# A fitted model's guesses for materials that may not exist

the monoclinic Si₆Te₈PtPb(312) surface [C2/m, no. 12] was studied in ML-r²SCAN+rVV10, where its E_surf equals 0.34 J m-2.